Machine-learning estimates, not calculations

Compound; Space group; System; Method; Remark; Result
α-quartz SiO2; -; single Na interstitial as a nearest neighbour of the Cu_i defect; surrogate HSE06; -; binding energy with the Fermi level at mid-gap -0.97 eV
2H-MoS2; -; Mg on Mo's site next to Se on S's site; estimated HSE06; shallow levels aren't counted; transition level for -1/-2 relative to the VBM 0.63 eV
cubic In2O3; -; pair made of a nitrogen substitutional on oxygen and interstitial vanadium; ML-HSE; -; E_bind (isolated defects minus complex) for neutral defects 1.84 eV
monoclinic HfO2; P21/c; Ba replacing a Hf atom next to a vacancy on the Hf site; ML-HSE06; -; binding energy (positive if they attract) (Ba_Hf(0) + v_Hf(0) → Ba_Hf–v_Hf(0)) 2.66 eV
cubic InP; F-43m; Zn atom occupying an In site paired with a Li interstitial; ML-predicted HSE06; -; energy gain upon Zn_In(-1) + Li_i(+1) → Zn_In–Li_i(0) 0.45 eV
Ga2O3; -; Co_int, q = +2, β-phase; estimated HSE06; -; hopping barrier for long-range diffusion 0.34 eV
zinc-blende GaAs; -; Re substituting for Ga next to a F interstitial; ML-HSE06; shallow levels aren't counted; thermodynamic charge transition level (0/-1) from the valence band 0.9 eV
beta-Si3N4; P63/m; Be substituting for Si next to an extra, interstitial Na atom; ML-HSE06; shallow levels aren't counted; ε(0/-1) − E_V 0.76 eV